- CuCd4O5 (space group P21/c): ML-r2SCAN+U and PBEsol+U static relative permittivity 19.5
- bcc cobalt, isolated Ru solute atom: ML-r2SCAN solution enthalpy referenced to the pure solute element 0.73 eV
- BaSm2PtO5 (space group P4/mbm), (100) surface, from the bulk band edges: ML-r2SCAN (remark: 4f levels left out) valence band maximum below the vacuum level 2.54 eV
- V(110) on IrO2(101) (rutile structure): ML-r2SCAN+rVV10 (remark: this method failed a lab check) separation work 5.77 J/m2
- titanite-type CaAlTaO5: ML-r2SCAN+rVV10 electron effective mass m* 1.34 m_e
- melt-quenched amorphous (La2O3)0.266(SiO2)0.429(ZrO2)0.273(Y2O3)0.032: ML-r2SCAN with HSE06's shift (remark: a learned potential made the glass; this method failed a lab check) estimated band gap energy by the Tauc method 5.67 eV
- tetragonal Cu2ZnGeSe4(001) grown on orthorhombic BaTiO3(100): ML-r2SCAN+rVV10 with HSE06 band edges VBM of Cu2ZnGeSe4 relative to BaTiO3 2.11 eV
- a-Co91Zr9: ML-r2SCAN (remark: a learned potential made the glass) formation energy 0.03 eV atom⁻¹